Estimated by a model fitted to DFT

## film of YMg(100) on WSi₂(110)
estimated r2SCAN+rVV10 results
work of interfacial separation: 3.09 J/m2

## film of HoHg(110) on Ba₃SiO₅(112)
estimated r2SCAN+rVV10 results
remark: this method failed a lab check: work of separation
work of interfacial separation: 1.28 J/m2

## P-3m1 Mg3Sb2(10-11) on Pnma BaI2(001)
estimated r2SCAN+rVV10 results
work of interfacial separation: 0.4 J/m2

## film of ZrRh₃(100) on Pd₄Se(001)
estimated r2SCAN+rVV10 results
work of interfacial separation: 4.14 J/m2

## Ir(111)/corundum-structured In₂O₃(11−20) interface
estimated r2SCAN+rVV10 results
remark: this method failed a lab check: a work of adhesion's change between two substrates
work of separation (WoS): 1.69 J/m2

## I4/mmm TiGa3(112) on C2/c Pd5B2(100)
estimated r2SCAN+rVV10 results
work of interfacial separation: 3.27 J/m2

## film of TaSi₂(10-10) on Sr₃Ti₂O₇(001)
estimated r2SCAN+rVV10 results
remark: this method failed a lab check: work of separation
work of interfacial separation: 1.88 J/m2

## film of CsH(100) on CaSO₄(010)
estimated r2SCAN+rVV10 results
work of interfacial separation: 0.35 J/m2

## Im-3m Ta(110) on P42/nmc Nb4O5(101)
estimated r2SCAN+rVV10 results
work of interfacial separation: 3.16 J/m2

## film of PdCoO₂(01-12) on Ge₃N₄(10-10)
estimated r2SCAN+rVV10 results
remark: this method failed a lab check: work of separation
work of interfacial separation: 1.41 J/m2

## film of MgB₂(10-11) on NdMg₂(110)
estimated r2SCAN+rVV10 results
work of interfacial separation: 2.29 J/m2

## film of Ta₆S(001) on Pt₂Si(101)
estimated r2SCAN+rVV10 results
work of interfacial separation: 4.2 J/m2

## film of VB(010) on LuN(100)
estimated r2SCAN+rVV10 results
remark: this method failed a lab check: work of separation
work of interfacial separation: 2.05 J/m2

## film of Cr₂AlC(0001) on tetragonal MoO₂(001)
estimated r2SCAN+rVV10 results
work of interfacial separation: 3.23 J/m2

## P63/mcm Ti5Si3(0001) on P-3m1 SiTe2(0001)
estimated r2SCAN+rVV10 results
work of interfacial separation: 2.74 J/m2

## film of Cr₂AlC(0001) on InGaZnO₄(11-20)
estimated r2SCAN+rVV10 results
remark: this method failed a lab check: work of separation
work of interfacial separation: 2.9 J/m2

## film of Pt₃Ge₂(001) on TiSi(001)
estimated r2SCAN+rVV10 results
work of interfacial separation: 2.49 J/m2

## P63mc Ru7B3(10-10) on Pm-3m HoTl(100)
estimated r2SCAN+rVV10 results
work of interfacial separation: 4.44 J/m2

## film of BaNb₇O₉(001) on Mo(100)
estimated r2SCAN+rVV10 results
work of interfacial separation: 2.41 J/m2

## film of Ta₃B₂(111) on MnSb(10-10)
estimated r2SCAN+rVV10 results
work of interfacial separation: 2.87 J/m2

## film of AuZn(110) on PtO₂(100)
estimated r2SCAN+rVV10 results
remark: this method failed a lab check: work of separation
work of interfacial separation: 3.13 J/m2

## P63/mmc Ru(0001) on R-3m CdCN2(11-20)
estimated r2SCAN+rVV10 results
remark: this method failed a lab check: work of separation
work of interfacial separation: 1.63 J/m2

## film of SnS(100) on Er₂O₂Se(0001)
estimated r2SCAN+rVV10 results
work of interfacial separation: 0.43 J/m2

## I4/mmm Gd2BiO2(001) on P213 PdGa(100)
estimated r2SCAN+rVV10 results
work of interfacial separation: 2.28 J/m2

## film of BiAlO₃(11-20) on InSb(110)
estimated r2SCAN+rVV10 results
work of interfacial separation: 0.78 J/m2

## Pnma Ca2Ge(100) on I4/mmm Li2CN2(101)
estimated r2SCAN+rVV10 results
work of interfacial separation: 0.64 J/m2

## film of Rh(111) on CaO₂H₂(0001)
estimated r2SCAN+rVV10 results
remark: this method failed a lab check: work of separation
work of interfacial separation: 0.57 J/m2

## film of Ca(111) on Ca₂Ge(011)
estimated r2SCAN+rVV10 results
remark: this method failed a lab check: work of separation
work of interfacial separation: 0.99 J/m2

## Re(0001)/Ta₂Si(112) interface
estimated r2SCAN+rVV10 results
remark: this method has passed no lab check, and failed one on pairs that react
work of separation (WoS): 4.73 J/m2

## film of fcc Co(110) on ZrSe₃(001)
estimated r2SCAN+rVV10 results
remark: this method failed a lab check: work of separation
work of interfacial separation: 1.77 J/m2

## Pm-3m BaSnO3(110) on Pm-3m KMgH3(110)
estimated r2SCAN+rVV10 results
work of interfacial separation: 2.51 J/m2

## Pm-3m RbCaF3(110) on P21/m PbTi3O7(100)
estimated r2SCAN+rVV10 results
work of interfacial separation: 0.62 J/m2